Estimated by a model fitted to DFT

α-Al2O3, single Sc atom replacing Al next to Lu on the Al sublattice by estimated HSE06 (remark: shallow levels aren't counted) -> 0/-2 level, VBM-referenced 7.58 eV
Hf0.5Zr0.5O2 in hafnia's polar orthorhombic form, with Hf and Zr in alternate (001) planes, nearest-neighbour configuration of substitutional Ta on the Zr site and W at a site normally held by Hf by surrogate HSE06 -> fixed-charge binding energy (q = 0) 0.29 eV
4H-SiC, nearest-neighbour pair of a single F interstitial and the Se_Si substitutional defect by ML-estimated HSE06 (remark: shallow levels aren't counted) -> transition level for 0/-1 relative to the VBM 2.53 eV
germanium, complex of O in place of one Ge atom and Si at a Ge site by estimated HSE06 (remark: shallow levels aren't counted) -> energy of the 0/-1 transition above the valence band top 0.65 eV
bixbyite Y2O3, vacancy-mediated S_O (V_O partner) [0] by ML-estimated HSE06 -> kinetic barrier to long-range diffusion 3.01 eV
monoclinic ZrO2, Co(i), q = +2 by ML-estimated r2SCAN -> migration barrier 3.15 eV
TiSi2 [Fddd], Zr_Si–V_Si pair, C54 by estimated r2SCAN -> migration barrier 1.59 eV
hafnon (HfSiO4), Ge on Hf's site next to interstitial F by ML-estimated HSE06 -> binding energy for all-neutral constituents 0.52 eV
monoclinic HfO2 [P21/c], Cd in place of one Hf atom next to N replacing an O atom by ML-estimated HSE06 (remark: shallow levels aren't counted) -> ε(+1/0) referenced to the valence band edge 2.13 eV
In0.5Ga0.5As, with In and Ga in alternate (001) planes (the real alloy is mostly random), Mg_In substitutional defect as a nearest neighbour of a single In vacancy by ML-predicted HSE06 -> binding energy with the Fermi level at mid-gap 0.1 eV
SiGe, ordered as zinc blende (the real alloy is random), C occupying one Si site directly beside an interstitial Fe atom by surrogate HSE06 -> binding energy (positive if they attract) (Fermi level at the valence band's top) 0.16 eV
wurtzite GaN, potassium at a gallium site paired with a Zr_Ga substitution by ML-predicted HSE06 (remark: shallow levels aren't counted) -> charge transition level (+1/0) below the conduction band minimum 2.44 eV
InGaZnO4 [P2/m], one Fe atom in place of a host In atom adjacent to the Fe_In substitutional defect, an ordered alloy by ML-predicted HSE06 -> binding energy for E_F pinned at the valence band's top -0.17 eV
Si3N4, +4 state of Hf on interstitial sites, β-phase by ML-r2SCAN -> migration barrier 0.78 eV
2H-MoS2, Ag_Mo substitution paired with substitutional F on the S sublattice by ML-HSE06 -> neutral binding energy 1.7 eV
rutile SnO2, F_i defect adjacent to substitutional Te on the O site by ML-HSE06 -> binding energy (attraction positive) for Te_O(0) + F_i(-1) → Te_O–F_i(-1) 0.49 eV
α-quartz SiO2 [P3221], nearest-neighbour configuration of one Fe atom in an interstitial position and one Be atom in an interstitial position by ML-HSE06 -> pair binding energy for a Fermi level at the valence band's top -2.82 eV
silicon, complex of Ga substituting for Si and a N_i interstitial by ML-estimated HSE06 -> binding energy (positive if they attract) (Fermi level at the valence band's top) 0.93 eV
ZnTe [F-43m], diffusing Pd interstitials [0], zinc-blende by ML-r2SCAN -> migration barrier 0.39 eV
rock-salt MgO, nearest-neighbour configuration of substitutional Be on the Mg site and the Mg_i defect by ML-predicted HSE06 -> charge-conserving binding energy for Be_Mg(0) + Mg_i(+2) → Be_Mg–Mg_i(+2) 1.11 eV
wurtzite AlN [P63mc], B on Al's site next to P on Al's site by surrogate HSE06 (remark: shallow levels aren't counted) -> location of ε(0/-2) above the valence band edge 4.93 eV
rhombohedral LaAlO3, In on Al's site next to Mg on Al's site by estimated HSE06 -> reaction energy gain for In_Al(0) + Mg_Al(0) → In_Al–Mg_Al(0) 0.12 eV
Cu2O [Pn-3m], interstitial Pd diffusion, cuprite, charge 0 by ML-estimated r2SCAN -> diffusion barrier 0.57 eV
zinc-blende CdTe, Ag on the Cd site next to a Ca atom occupying a Cd site by surrogate HSE06 -> binding energy (Fermi level at the conduction band's bottom) 0.01 eV